{"formula": "La2Mn21Si3Au9", "sg": "P-4m2", "xc": "ML-PBEsol with spin–orbit coupling", "bulk resistivity at room temperature [μΩ cm]": 152}